According to ML-DD-RSH-CAM with spin-orbit coupling, CaGa2As2O7 in R32 has an estimated energy gap of 7.05 eV.